AgZn3GaS5 (space group P1), Mn on Zn's site, in the growth that favours it most | ML-r2SCAN with HSE06 band edges (remark: further charges may be stable) | defect formation energy E^f for a mid-gap Fermi level -0.1 eV
Au(111) on Na2O(111) (antifluorite structure) | ML-r2SCAN+rVV10 with HSE06 band edges | n-SBH 2.6 eV
K2CrO4 (space group Pnma) | ML-r2SCAN+rVV10 | shear modulus μ 17 GPa
PtPd2Ni12ZrHf2 (space group Pca21, #29) | ML-r²SCAN | predicted VBM–CBM gap 0.0 eV
amorphous Si52La40Ti8 oxynitride with 33% N | ML-r²SCAN (remark: a learned potential made the glass) | ΔE_form -2.6 eV/atom
Hf0.6Ca0.4O1.16N0.29 in contact with GaN | ML-r2SCAN with hybrid band edges (remark: a learned potential made the glass; this method failed a lab check) | CBO (Hf0.6Ca0.4O1.16N0.29 minus GaN) 1.5 eV
Sc2GeTe4 (space group C2/m), (112) surface, from the bulk band edges | ML-r²SCAN | ionization energy 5.0 eV
In5CrCa (space group P4/mmm, #123) | ML-r²SCAN | shear modulus μ 26 GPa
RhFeZr2 (space group Fm-3m, #225), Zr–Rh exchange defect, charge: 0 | ML-r²SCAN | close anti-site pair energy 1.9 eV
ZrRuMoAl (space group F-43m) | ML-r²SCAN | plasma frequency 1.3 eV
HfBaTe2 (space group Pmmn, #59) | ML-r²SCAN | compression modulus 48 GPa
TiPr3As4S5 (space group P-1, #2), neutral V_S, S-rich growth conditions | ML-r²SCAN | defect formation enthalpy ΔHf 3.5 eV
WNi4 on InAlAs2(110) | ML-r2SCAN with HSE06 band edges (remark: this method failed a lab check) | n-SBH 0.5 eV
Au(111) [Fm-3m] grown on RuO2(101) [P42/mnm] | ML-r2SCAN+rVV10 (remark: this method failed a lab check) | work of separation 1.2 J/m²
interface of Al0.9375Ga0.0625P with In0.25Al0.5Ga0.25As0.875P0.125 on GaAs(001) | ML-HSE06 + spin-orbit coupling (remark: this method failed a lab check) | CBM of In0.25Al0.5Ga0.25As0.875P0.125 relative to Al0.9375Ga0.0625P 0.6 eV
glassy Al0.66Ti0.27B0.07 | ML-r²SCAN (remark: a learned potential made the glass) | density ρ 3.6 g/cm^3
NbRaC3 (space group C2, #5), (101) slab | ML-r2SCAN+rVV10 | vacuum work function 2.4 eV
ordered Sr2.5Ca2.5PN5 (space group P-3, #147) | ML-r²SCAN (remark: without LO-TO splitting) | highest optical phonon frequency at Γ 943 cm-1
SnZn2F8 (space group Pnma, #62) | ML-HSE | predicted VBM–CBM gap 5.6 eV
LaSb gate electrode on Al2O3 | ML-r²SCAN (remark: a learned potential made the glass) | work per unit area to separate the interface without relaxation 1.7 J/m²
SnOsSc2 (space group Fm-3m, #225), (311) slab | ML-r²SCAN | surface energy γ 1.2 J/m²
YVSe3 (space group Pnma) | ML-r²SCAN | conduction-band effective mass 1.7 m_0
Zr2Si(101) [I4/mcm] grown on SiTe2(01-11) [P-3m1] | ML-r2SCAN+rVV10 (remark: this method failed a lab check) | work of separation 2.4 J/m²
interface of β-Al1.5In0.5O3 with β-AlInO3 on β-Al0.5In0.5GaO3(001) | an ML model of a dielectric-dependent hybrid + spin-orbit coupling (remark: this method failed a lab check) | VBM of β-Al1.5In0.5O3 relative to β-AlInO3 -0.3 eV
PdGe contact on α-Ga2O3(0001) | ML-r²SCAN | γ_int 1.5 J/m²
Sr3Si2 (space group P43212, #96) | ML-r²SCAN | static εr 25
Sr2ZnB2O6 (space group C2/m, #12) | ML-r²SCAN (remark: without LO-TO splitting) | highest optical phonon frequency at Γ 1263 cm-1
Pt5CoAs (space group P4/mmm, #123) | ML-r²SCAN | electrical resistivity at 300 K 23 μΩ·cm
SnAg4 (space group P42/mmc, #131) | ML-r2SCAN, quasi-harmonic to first order | r²SCAN orientation-averaged coefficient of linear thermal expansion at 300 K 24 ×10⁻⁶ K⁻¹
amorphous Sb91Sc9 oxide | an ML model of a learned potential | density ρ 4.3 g/cm^3
GeTe2 (space group I-42d), (101) surface | ML-r²SCAN | surface energy γ 0.3 J/m²
InLiCs2P2 (space group R3, #146) | ML-r2SCAN+rVV10 | formation energy -0.6 eV/atom